Output of a DFT surrogate (not first-principles results).

PbC10N2H8Br2 (space group C2/m)
functional: ML-r2SCAN+rVV10
DFT+SOC formation energy: -0.09 eV/atom

TaCr2RbSe8 (space group C2/m)
functional: ML-r2SCAN+U
net magnetization: 0.117 T

BeCs2GeSe4 (space group I-4)
functional: ML-r2SCAN+SOC
spin splitting of the valence band: 5.03 meV

PbAg2F4 (space group I41/amd)
functional: ML-r²SCAN
C11: 76 GPa